Within ML-r2SCAN+rVV10, P3121 Te(10-10) on Pnma Sb2Se3(100) (remark: this method failed a lab check) is found to have an interfacial work of separation of 0.24 J m⁻².
Within ML-r2SCAN+rVV10, palladium diantimonide (100) [Pa-3]/tellurium(10-10) [P3121] (remark: this method failed a lab check) is found to have an interfacial work of separation of 0.56 J m⁻².
Fm-3m HfO2(110) on Fm-3m PbS(110) was studied in ML-r2SCAN+rVV10 (remark: this method failed a lab check), where its interfacial work of separation equals 0.97 J m⁻².
Within ML-r2SCAN+rVV10, ScRh3(100) [Pm-3m]/calcium fluoride (110) [Fm-3m] (remark: this method failed a lab check) is found to have an interfacial work of separation of 0.93 J m⁻².
platinum diselenide (0001) [P-3m1]/Bi2Te2Se(0001) [R-3m] was studied in ML-r2SCAN+rVV10 (remark: this method failed a lab check), where its interfacial work of separation equals 0.31 J m⁻².
yttrium hexaboride (111) [Pm-3m]/silicon(110) [Fd-3m] was studied in ML-r2SCAN+rVV10 (remark: this method failed a lab check), where its interfacial work of separation equals 1.88 J m⁻².
Within ML-r2SCAN+rVV10, Im-3m Mo(100) on Cmc21 Sr2Nb2O7(010), fit 2 (remark: this method failed a lab check) is found to have an interfacial work of separation of 1.58 J m⁻².
tantalum(110) [Im-3m]/calcium oxide (100) [Fm-3m] was studied in ML-r2SCAN+rVV10 (remark: this method failed a lab check), where its interfacial work of separation equals 1.16 J m⁻².
Within ML-r2SCAN+rVV10, Fddd TiGe2(010) on C2/m Y2Si2O7(110) (remark: this method failed a lab check) is found to have an interfacial work of separation of 0.76 J m⁻².
Fd-3m TiW(111) [bcc (111)] on P4/mmm TiAl(001), fit 4 was studied in ML-r2SCAN+rVV10 (remark: this method failed a lab check), where its interfacial work of separation equals 4.67 J m⁻².
Cd2GeAs4(100) [Pnma]/germanium(100) [Fd-3m], coincidence cell 2 was studied in ML-r2SCAN+rVV10 (remark: this method failed a lab check), where its interfacial work of separation equals 1.23 J m⁻².
I41/a BaWO4(001) on Fm-3m Mg2Ge(111) was studied in ML-r2SCAN+rVV10 (remark: this method failed a lab check), where its interfacial work of separation equals 0.68 J m⁻².
Within ML-r2SCAN+rVV10, Ti3InN(100) [Pm-3m]/calcium pyrovanadate (101) [P-1] (remark: this method failed a lab check) is found to have an interfacial work of separation of 2.15 J m⁻².
Within ML-r2SCAN+rVV10, lanthanum aluminate (100) [Pm-3m]/titanium nitride (100) [Fm-3m] (remark: this method failed a lab check) is found to have an interfacial work of separation of 2.06 J m⁻².
iron(100) [Im-3m]/PtCoO2(11-20) [R-3m] was studied in ML-r2SCAN+rVV10 (remark: this method failed a lab check), where its interfacial work of separation equals 3.41 J m⁻².
Within ML-r2SCAN+rVV10, Ibam SiS2(110) on Fm-3m CaO(100) (remark: this method failed a lab check) is found to have an interfacial work of separation of 0.24 J m⁻².
Within ML-r2SCAN+rVV10, bismuth selenide (0001) [R-3m]/hafnium disulfide (0001) [P-3m1] (remark: this method failed a lab check) is found to have an interfacial work of separation of 0.24 J m⁻².
Within ML-r2SCAN+rVV10, Pd3Sn(100) [Pm-3m]/Mn3Ga(001) [I4/mmm] (remark: this method failed a lab check) is found to have an interfacial work of separation of 4.57 J m⁻².
gadolinium vanadate (110) [I41/amd]/cadmium diphosphide (110) [Pna21], coincidence cell 2 was studied in ML-r2SCAN+rVV10 (remark: this method failed a lab check), where its interfacial work of separation equals 0.54 J m⁻².
Within ML-r2SCAN+rVV10, titanium dioxide (101) [I41/amd]/silver thioarsenite (11-20) [R3c] (remark: this method failed a lab check) is found to have an interfacial work of separation of 0.49 J m⁻².
Cs2HgO2(001) [I4/mmm]/bismuth oxyselenide (103) [I4/mmm], coincidence cell 2 was studied in ML-r2SCAN+rVV10 (remark: this method failed a lab check), where its interfacial work of separation equals 0.36 J m⁻².
tetraindium triselenide (100) [Pnnm]/zinc orthostannate (101) [Imma] [spinel (111)] was studied in ML-r2SCAN+rVV10 (remark: this method failed a lab check), where its interfacial work of separation equals 1.24 J m⁻².
thallium tetrafluoroaluminate (001) [P4/mmm]/SrMg(100) [Pm-3m] was studied in ML-r2SCAN+rVV10 (remark: this method failed a lab check), where its interfacial work of separation equals 0.99 J m⁻².
yttrium tantalate (001) [P2/c]/ScPt3(100) [Pm-3m] was studied in ML-r2SCAN+rVV10 (remark: this method failed a lab check), where its interfacial work of separation equals 2.18 J m⁻².
Within ML-r2SCAN+rVV10, zirconium nitride (100) [Fm-3m]/yttrium scandate (100) [Pnma] (remark: this method failed a lab check) is found to have an interfacial work of separation of 1.61 J m⁻².
Within ML-r2SCAN+rVV10, P3121 Te(10-10) on Pm-3m AuZn(110) (remark: this method failed a lab check) is found to have an interfacial work of separation of 0.90 J m⁻².
Co2MnAl(111) [Fm-3m]/samarium(0001) [P63/mmc] was studied in ML-r2SCAN+rVV10 (remark: this method failed a lab check), where its interfacial work of separation equals 3.67 J m⁻².
lanthanum oxide (0001) [P-3m1]/gallium oxide (01-12) [R-3c] was studied in ML-r2SCAN+rVV10 (remark: this method failed a lab check), where its interfacial work of separation equals 1.67 J m⁻².
Within ML-r2SCAN+rVV10, germanium dioxide (110) [P42/mnm]/CaPdF6(12-32) [R-3] (remark: this method failed a lab check) is found to have an interfacial work of separation of 0.87 J m⁻².
Within ML-r2SCAN+rVV10, iridium trifluoride (10-11) [R-3c]/zinc oxide (10-10) [P63mc] (remark: this method failed a lab check) is found to have an interfacial work of separation of 1.77 J m⁻².
Within ML-r2SCAN+rVV10, Cmcm YGe(001) on Fm-3m Yb(110), fit 2 (remark: this method failed a lab check) is found to have an interfacial work of separation of 1.70 J m⁻².
yttrium phosphide (100) [Fm-3m]/V3S(110) [I-42m] was studied in ML-r2SCAN+rVV10 (remark: this method failed a lab check), where its interfacial work of separation equals 1.79 J m⁻².